Estimates, from a fitted model

# ML-estimated band gap [electron-volts]
As2Cu2Se6Sn: 1.02
orthorhombic NaPPbS4 (P212121): 2.61
ZnAgPS3.84Se0.16: 2.73
InSbSe9Yb4: 1.02
Ag6Li2O6Sn: 1.98
O4Rh2Tm: 1.62
CsNOSi: 4.90
Cs2AgBiBr5.31F0.69: 2.33
Fe2O5SrZn: 1.85
Dy4CdAgPO9: 3.90
ErScTe4Tl2: 0.68
Br12Fe2Pb3: 1.94
Cd0.16Hg0.84Se: 0.55
Sb2Sr3: 1.20
Br12CdCl6Rb8Se2: 2.63
LiGaB14: 1.87
tetragonal CsF4Tl (I41/a): 4.85
AuO5Te8: 1.20
V1.81Ho0.19O5: 2.15
AlAs0.87P0.13: 2.15
Ge0.02Si0.98O2: 8.50
H2Ge6O13: 4.93
Mn2SiTe4Zn: 1.39
Cu3NdS3: 1.72